| crystal | method | remark | work of adhesion (Wad) [J/m2] |
|---|---|---|---|
| bilayer WS2 | ML-r2SCAN+rVV10 | this method failed a lab check | 0.344 |
| stack of two Bi3Se4 monolayers | ML-r2SCAN+rVV10 | this method failed a lab check | 0.315 |